# A fitted model's guesses for materials that may not exist

According to ML-r²SCAN+rVV10 on a learned potential's paths, Ge diffusion via vacancies in SnGe2Pb9S12 [P1, triclinic] (ion charge: 2, path: the easiest) has a migration barrier of 1.49 eV.
At the ML-DFT-r2SCAN level, Nb2Ni9Ga [P4/mmm, tetragonal] shows an ωp of 2.33 eV.